Machine-learning estimates, not calculations

Calculations on Pbca HfO2(011) with a Pnma Ni2Si(001) overlayer with ML-estimated r2SCAN+rVV10 (remark: this method failed a lab check: work of separation) yield a work of separation of 1.71 J/m². Calculations on I41/amd Mo2N(101) on F-43m AlP(111)B with ML-estimated r2SCAN+rVV10 (remark: this method failed a lab check: work of separation) yield a work of separation of 3.14 J/m². Calculations on Pnma PdGe(011) with a P-6m2 NbN(10-10) overlayer with ML-estimated r2SCAN+rVV10 yield a work of separation of 1.21 J/m². Calculations on Pnma Ni2Ge(001) with an I4/m Hf5Te4(110) overlayer with ML-estimated r2SCAN+rVV10 yield a work of separation of 2.32 J/m². Calculations on C2/m Zn2V2O7(110) with a P6/mmm SrAg5(11-21) overlayer with ML-estimated r2SCAN+rVV10 (remark: this method failed a lab check: work of separation) yield a work of separation of 1.13 J/m². With ML-estimated r2SCAN+rVV10, we obtain for Pnnm RuSb2(010) with a F-43m CdSe(110) overlayer a work of separation of 0.95 J/m². Calculations on P42/mnm TiO2(100) with an I4/mcm CoSn2(110) overlayer with ML-estimated r2SCAN+rVV10 (remark: this method failed a lab check: work of separation) yield a work of separation of 0.51 J/m². Calculations on Pa-3 ZnSe2(100) with a P4/mmm CuAu(101) overlayer with ML-estimated r2SCAN+rVV10 (remark: this method failed a lab check: work of separation) yield a work of separation of 1.08 J/m². Calculations on Pm-3m CoGa(110) with a P4132 Ta3Al2C(110) overlayer with ML-estimated r2SCAN+rVV10 yield a work of separation of 3.68 J/m². With ML-estimated r2SCAN+rVV10, we obtain for R-3 ZnSnF6(11-20) with a P63/mmc Tc(10-10) overlayer (remark: this method failed a lab check: work of separation) a work of separation of 1.14 J/m². With ML-estimated r2SCAN+rVV10, we obtain for P-1 Mg2V2O7(001) with a Pm-3m NiAl(110) overlayer (remark: this method failed a lab check: work of separation) a work of separation of 0.85 J/m². With ML-estimated r2SCAN+rVV10, we obtain for Pm-3m CuAu3(111) on P-3m1 Tm2O2S(0001) (remark: this method failed a lab check: work of separation) a work of separation of 0.95 J/m². With ML-estimated r2SCAN+rVV10, we obtain for P63/mmc MoS2(0001) with a P63/mmc Hf(10-11) overlayer (remark: this method failed a lab check: work of separation) a work of separation of 2.64 J/m². With ML-estimated r2SCAN+rVV10, we obtain for Pbcn V2C(110) with a Fm-3m Cu(110) overlayer a work of separation of 4.47 J/m². With ML-estimated r2SCAN+rVV10, we obtain for I4/mmm Dy2O2Te(103) with a Pm-3m TaIr3(110) overlayer (remark: this method failed a lab check: work of separation) a work of separation of 2.22 J/m². Calculations on I4/mmm Ba2SnO4(001) with an Im-3m Ta(100) overlayer with ML-estimated r2SCAN+rVV10 (remark: this method failed a lab check: work of separation) yield a work of separation of 1.24 J/m². With ML-estimated r2SCAN+rVV10, we obtain for Pmmn Ag3Sn(100) on Pnma Cr3C(010) a work of separation of 3.32 J/m². With ML-estimated r2SCAN+rVV10, we obtain for Immm V3B4(001) on Fm-3m Au(100) a work of separation of 4.43 J/m². With ML-estimated r2SCAN+rVV10, we obtain for P63/mmc Pt2Si3(0001) with a P4/nmm ZrSiSe(001) overlayer a work of separation of 0.86 J/m². With ML-estimated r2SCAN+rVV10, we obtain for a Tl(0001) coating on MoB2(10−14) (remark: this method has passed no lab check, and failed one on pairs that react) a work of separation of 1.58 J/m². Calculations on C2/m CoGe(110) on R-3m MoB2(10-14) with ML-estimated r2SCAN+rVV10 yield a work of separation of 3.43 J/m². Calculations on Fm-3m Pt(100) with a P4132 Nb3Al2C(100) overlayer with ML-estimated r2SCAN+rVV10 yield a work of separation of 5.56 J/m². Calculations on F-43m CdS(111)A with a R-3m GaGeTe(0001) overlayer with ML-estimated r2SCAN+rVV10 yield a work of separation of 0.31 J/m². Calculations on F-43m CuBr(110) with a Pnma SrRuO3(010) overlayer with ML-estimated r2SCAN+rVV10 (remark: this method failed a lab check: work of separation) yield a work of separation of 0.87 J/m².